Surrogate-model predictions

ML-estimated HSE06 predicts that Ag on Hf's site next to Zr on Hf's site in monoclinic HfO2 (P21/c) (remark: shallow levels aren't counted) has a transition level above valence band (+1/0) of 0.46 eV.
estimated HSE06 predicts that Be on Si's site next to vanadium (V, which isn't a vacancy) on Si's site in 4H-SiC (P63mc) has a binding energy (positive if they attract) (Fermi level at the valence band's top) of 0.37 eV.
ML-HSE06 gives a pair made of gallium-site boron and oxygen-site carbon in beta-Ga2O3 (remark: shallow levels aren't counted) a transition level above valence band (+5/+4) of 0.6 eV.
ML-HSE06 gives a pair made of boron-site aluminum and boron-site strontium in h-BN (P6_3/mmc, no. 194) (remark: shallow levels aren't counted) a transition level above valence band (0/-1) of 2.5 eV.
ML-estimated HSE06 gives a pair made of an arsenic substitutional and the vanadium interstitial in cubic diamond (C) a binding energy (positive if they attract) (As_C(+1) + vanadium_i(+2) → As_C–vanadium_i(+3)) of -1.58 eV.
estimated r2SCAN predicts that zirconium interstitial migration in Si (2+ charge state) has a migration barrier of 1.95 eV.
estimated HSE06 predicts that a pair made of indium-site lanthanum and indium-site strontium in bixbyite In2O3 (remark: shallow levels aren't counted) has a transition level above valence band (+1/0) of 0.48 eV.
ML-HSE06 predicts that a pair made of aluminum-site tin and an oxygen vacancy defect in alpha-Al2O3 (remark: shallow levels aren't counted) has a transition level above valence band (0/-1) of 6.2 eV.